ML estimates for materials that may not exist (not first-principles results)

When BaNb$_{7}$O$_{9}$(001) on top of CaAg(010) is calculated with ML-r²SCAN+rVV10 (remark: this method failed a lab check), the work of separation is 1.4 J/m².
When the junction between β-(Al$_{0.625}$Ga$_{0.375}$)$_{2}$O$_{3}$ and β-Al$_{0.25}$In$_{0.25}$Ga$_{1.5}$O$_{3}$, pseudomorphic on β-In$_{0.5}$Ga$_{1.5}$O$_{3}$($\bar{2}$01) is calculated with an ML model of a dielectric-dependent hybrid+SOC (remark: this method failed a lab check), the hole barrier from the first layer into the second is -0.3 eV.